Estimated by a model fitted to DFT

| crystal | case | theory | result |
|---|---|---|---|
| polar orthorhombic HfO2 | P on O moving with a neighbouring V_O with charge +3 | ML-r2SCAN | migration energy 1.7 eV |
| sapphire (Al2O3) | nearest-neighbor pair of Fe substituting for Al and Cd on the Al site | estimated HSE06 | complex binding energy for total charge -3 -0.67 eV |